Neural-network predictions for possibly hypothetical materials (not calculations).

LaSe(100)/Ge(100) stack by ML-r²SCAN+rVV10 (remark: this method failed a lab check) → interfacial work of separation 1.59 J m⁻²
CuTe(001)/tetragonal BaTiO<sub>3</sub>(110) stack by ML-r²SCAN+rVV10 (remark: this method failed a lab check) → interfacial work of separation 0.31 J m⁻²
ZnGa<sub>2</sub>O<sub>4</sub>(100)/YCuS<sub>2</sub>(100) stack by ML-r²SCAN+rVV10 (remark: this method failed a lab check) → interfacial work of separation 1.72 J m⁻²
Pd<sub>4</sub>S(110)/NdGa<sub>2</sub>(0001) stack by ML-r²SCAN+rVV10 (remark: this method failed a lab check) → interfacial work of separation 4.00 J m⁻²
P21/c TaON(100) on Pm-3m SrTiO3(100), fit 2 by ML-r²SCAN+rVV10 (remark: this method failed a lab check) → interfacial work of separation 1.62 J m⁻²
Ta<sub>2</sub>O<sub>5</sub>(100)/Be(10-11) stack, coincidence cell 3 by ML-r²SCAN+rVV10 (remark: this method failed a lab check) → interfacial work of separation 1.59 J m⁻²
Cu(111)/WB(112) stack by ML-r²SCAN+rVV10 (remark: this method failed a lab check) → interfacial work of separation 3.64 J m⁻²
CaAg(010)/SiGe(110) stack by ML-r²SCAN+rVV10 (remark: this method failed a lab check) → interfacial work of separation 1.84 J m⁻²
ScAl<sub>3</sub>N<sub>4</sub>(010) [wurtzite (11-20)]/CuAlS<sub>2</sub>(101) stack by ML-r²SCAN+rVV10 (remark: this method failed a lab check) → interfacial work of separation 1.20 J m⁻²
Mg(10-10)/InGaN<sub>2</sub>(100) [wurtzite (11-20)] stack by ML-r²SCAN+rVV10 (remark: this method failed a lab check) → interfacial work of separation 2.13 J m⁻²
Ti<sub>3</sub>Ge(100)/SrBi<sub>2</sub>Ta<sub>2</sub>O<sub>9</sub>(100) stack, coincidence cell 2 by ML-r²SCAN+rVV10 (remark: this method failed a lab check) → interfacial work of separation 4.04 J m⁻²
Na(100)/AuI(001) stack by ML-r²SCAN+rVV10 (remark: this method failed a lab check) → interfacial work of separation 0.56 J m⁻²
Hf<sub>3</sub>Te<sub>2</sub>(001)/P(010) stack by ML-r²SCAN+rVV10 (remark: this method failed a lab check) → interfacial work of separation 0.35 J m⁻²
LaSn<sub>3</sub>(100)/PrPt<sub>2</sub>(111) stack by ML-r²SCAN+rVV10 (remark: this method failed a lab check) → interfacial work of separation 2.62 J m⁻²
P42/mnm TiO2(101) on P41212 SiO2(001) by ML-r²SCAN+rVV10 (remark: this method failed a lab check) → interfacial work of separation 2.63 J m⁻²
WSi<sub>2</sub>(001)/LaSF(001) stack by ML-r²SCAN+rVV10 (remark: this method failed a lab check) → interfacial work of separation 1.09 J m⁻²
Ho2O2Se(0001) [P-3m1]/Ag2BaSnSe4(010) [I222] interface by ML-r²SCAN+rVV10 (remark: this method failed a lab check) → interfacial work of separation 0.43 J m⁻²
Pmmn TaNi3(010) on Pnnm CrB4(101) by ML-r²SCAN+rVV10 (remark: this method failed a lab check) → interfacial work of separation 4.61 J m⁻²
Cr(110)/tetragonal MoO<sub>2</sub>(100) stack by ML-r²SCAN+rVV10 (remark: this method failed a lab check) → interfacial work of separation 3.32 J m⁻²
PdCoO<sub>2</sub>(01-12)/Mg<sub>2</sub>Sn(111) stack by ML-r²SCAN+rVV10 (remark: this method failed a lab check) → interfacial work of separation 1.57 J m⁻²
NbP(103)/Si<sub>3</sub>Ge(210) [diamond structure (310)] stack by ML-r²SCAN+rVV10 (remark: this method failed a lab check) → interfacial work of separation 1.93 J m⁻²
PbBrF(001)/Te(10-10) stack by ML-r²SCAN+rVV10 (remark: this method failed a lab check) → interfacial work of separation 0.23 J m⁻²
KF(100)/AlN(11-20) stack by ML-r²SCAN+rVV10 (remark: this method failed a lab check) → interfacial work of separation 1.18 J m⁻²
TiSe<sub>2</sub>(0001)/TiAl<sub>3</sub>(001) stack by ML-r²SCAN+rVV10 (remark: this method failed a lab check) → interfacial work of separation 1.60 J m⁻²
SrN<sub>2</sub>O<sub>6</sub>(100)/Pt<sub>2</sub>Si(101) stack by ML-r²SCAN+rVV10 (remark: this method failed a lab check) → interfacial work of separation 0.39 J m⁻²
I4/mmm MoSi2(110) on P31c Si3N4(10-10) by ML-r²SCAN+rVV10 (remark: this method failed a lab check) → interfacial work of separation 2.26 J m⁻²
PrB<sub>6</sub>(111)/β-W(111) stack by ML-r²SCAN+rVV10 (remark: this method failed a lab check) → interfacial work of separation 3.63 J m⁻²
I4/mcm Ba3TiS5(001) on P4/mmm CuAu(001) by ML-r²SCAN+rVV10 (remark: this method failed a lab check) → interfacial work of separation 1.34 J m⁻²
Ti(0001)/SiC(110) [F-43m] stack by ML-r²SCAN+rVV10 (remark: this method failed a lab check) → interfacial work of separation 4.92 J m⁻²
CuAlSe<sub>2</sub>(110)/InGaO<sub>3</sub>(11-20) stack, coincidence cell 2 by ML-r²SCAN+rVV10 (remark: this method failed a lab check) → interfacial work of separation 1.39 J m⁻²
Cu(100)/GdAlO<sub>3</sub>(001) stack by ML-r²SCAN+rVV10 (remark: this method failed a lab check) → interfacial work of separation 1.32 J m⁻²
Fm-3m K2Pt(111) on P41212 TeO2(101) by ML-r²SCAN+rVV10 (remark: this method failed a lab check) → interfacial work of separation 0.84 J m⁻²